MgBe3Ga2Ag2Te4S4 (P21/m) by ML-GW (G0W0 from HSE06) => predicted band-gap energy 2.64 eV